# Machine-learning estimates

[ML-r²SCAN+rVV10] a-Si₁₇.₉B₁₀.₆Ga₈O₆₃.₆ (remark: a learned potential made the glass): ΔE_form = -2.62 eV per atom
[ML-r²SCAN+rVV10] glassy YLaAlOx (Y:La:Al = 84:8:8) (remark: a learned potential made the glass): ΔE_form = -3.76 eV per atom
[ML-r²SCAN+rVV10] amorphous Al40Zn36Mg24 oxide (remark: a learned potential made the glass): ΔE_form = -2.60 eV per atom
[ML-r²SCAN+rVV10] a-In₂₇.₂Ga₆.₄Al₆.₄O₆₀ (remark: a learned potential made the glass): ΔE_form = -2.04 eV per atom
[ML-r²SCAN+rVV10] a-Si₃₁.₈Ca₅.₂Y₃.₂O₃₁.₆N₂₈.₁ (remark: a learned potential made the glass): ΔE_form = -2.15 eV per atom
[ML-r²SCAN] FeCoHfB amorphous alloy (atomic ratio Fe:Co:Hf:B = 72:9:6:13) (remark: a learned potential made the glass): ΔE_form = 0.03 eV per atom
[ML-r²SCAN+rVV10] amorphous B43Al40Si17 oxynitride with 77% N (remark: a learned potential made the glass): ΔE_form = -1.51 eV per atom
[ML-r²SCAN+rVV10] a-SiC:H (12 at.% Si, 60 at.% C and 28 at.% H, 2.443 g/cc) (remark: a learned potential made the glass): ΔE_form = 0.32 eV per atom
[ML-r²SCAN+rVV10] amorphous Si87Hf13 oxynitride with 46% N (remark: a learned potential made the glass): ΔE_form = -2.08 eV per atom
[ML-r²SCAN] NbYP amorphous alloy (atomic ratio Nb:Y:P = 75:15:10) (remark: a learned potential made the glass): ΔE_form = -0.05 eV per atom
[ML-r²SCAN+rVV10] amorphous In46Zn33Sn21 oxide (remark: a learned potential made the glass): ΔE_form = -1.71 eV per atom
[ML-r²SCAN+rVV10] amorphous Sn12Nb11Se77 (remark: a learned potential made the glass): ΔE_form = -0.25 eV per atom
[ML-r²SCAN] CoHfTa amorphous alloy (atomic ratio Co:Hf:Ta = 82:9:9) (remark: a learned potential made the glass): ΔE_form = 0.02 eV per atom
[ML-r²SCAN+rVV10] a-Si₂₄.₂Ca₁₁.₄Zn₂.₃O₆₂.₁ (remark: a learned potential made the glass): ΔE_form = -3.05 eV per atom
[ML-r²SCAN+rVV10] a-La₁₉.₁Zr₁₀.₈Ba₁₀O₆₀.₂ (remark: a learned potential made the glass): ΔE_form = -3.56 eV per atom
[ML-r²SCAN+rVV10] a-PbGeSbSe (atomic ratio Pb:Ge:Sb:Se = 59:13:11:17) (remark: a learned potential made the glass): ΔE_form = -0.10 eV per atom
[ML-r²SCAN+rVV10] a-YZrSi (atomic ratio Y:Zr:Si = 50:4:46, 2.474 g/cc) (remark: a learned potential made the glass): ΔE_form = -0.52 eV per atom
[ML-r²SCAN] AlCoB amorphous alloy (atomic ratio Al:Co:B = 73:11:16) (remark: a learned potential made the glass): ΔE_form = 0.00 eV per atom
[ML-r²SCAN+rVV10] glassy Bi0.49Si0.28Mg0.23O1.53 (remark: a learned potential made the glass): ΔE_form = -2.18 eV per atom
[ML-r²SCAN+rVV10] amorphous Zr73Ge12B9Lu6 oxide (remark: a learned potential made the glass): ΔE_form = -3.35 eV per atom
[ML-r²SCAN+rVV10] a-AsTeS (atomic ratio As:Te:S = 11:47:42) (remark: a learned potential made the glass): ΔE_form = 0.10 eV per atom
[ML-r²SCAN+rVV10] a-Hf₁₉.₆Y₁₀.₂Zr₅.₃O₆₅ (remark: a learned potential made the glass): ΔE_form = -3.77 eV per atom
[ML-r²SCAN+rVV10] a-La₁₅.₈₆Nb₈.₉₇Zr₈.₉₇Hf₀.₆₉O₆₅.₅₂ (remark: a learned potential made the glass): ΔE_form = -3.54 eV per atom
[ML-r²SCAN+rVV10] amorphous C81B19 at 3.028 g/cm³ (remark: a learned potential made the glass): ΔE_form = 0.57 eV per atom